These calculated values have been blurred a little, so none is exact

approximate HSE06 run on cubic BAs, complex of silicon substituting for arsenic and a vacant boron site (remark: at or just beyond a band edge in HSE06) finished: ε(+1/0) referenced to the valence band edge = -0.09 eV
approximate r2SCAN run on 3C-SiC, mobile interstitial Cl [-1] (remark: At the lowest form or the saddle a carrier is only weakly bound, and spreads over much of the supercell) finished: diffusion barrier (in all three dimensions) = 1.39 eV